# Estimates from a network trained on simulations for materials that may not exist (not simulated directly)

[ML-r2SCAN meta-GGA] Au8Rh2Bi3 (Cmmm): predicted band gap = 0.00 eV
[ML-r2SCAN meta-GGA] ZrAgS2 (P63/mmc): predicted band gap = 0.00 eV
[ML-r2SCAN meta-GGA] SnMnLa3O3 (Cc): predicted band gap = 0.09 eV
[ML-r2SCAN meta-GGA] TiNiSn (Pnma): predicted band gap = 0.00 eV